Q: What does ML-DFT-HSE06 give for Sr3In2O6 (space group I4/mmm)?
A: The clamped-ion dielectric permittivity ε(∞) is 3.68.

Task: estimate the ML-r2SCAN+rVV10 result for a-Al0.66Hf0.22In0.12O1.61 (remark: a learned potential made the glass).
Answer: mass density ρm 5.36 g/cm3

Q: What does ML-DFT-HSE06 give for TbZn4Ag3As2Se4 (space group P21/m) (remark: 4f levels left out)?
A: The predicted band gap is 0.83 eV.

Q: What does ML-DFT-r2SCAN give for the (10-11) face of Nd2Cr17 (space group R-3m)?
A: The oxygen adsorption energy calculated with the r²SCAN functional is -2.56 eV.

Task: estimate the ML-r2SCAN+rVV10 result for rhombohedral MoS2(0001) deposited on monoclinic LiTa3O8(110) (remark: this method failed a lab check).
Answer: interface separation energy 0.25 J/m2

Task: estimate the ML-DFT-r2SCAN result for Cs4ScAlF10 (space group Pmn21).
Answer: compression modulus 29.9 GPa

Task: estimate the ML model of the study of adsorption in HSE06+D4 (starting from r2SCAN+rVV10's structures) result for the (110) surface of ZrTcO4 (space group P-421m).
Answer: HSE06+D4 adsorption energy of sulfur -0.47 eV

Q: What does ML-DFT-r2SCAN give for Li2YScCd2Sb4 (space group P-3m1)?
A: The shear modulus is 27.7 GPa.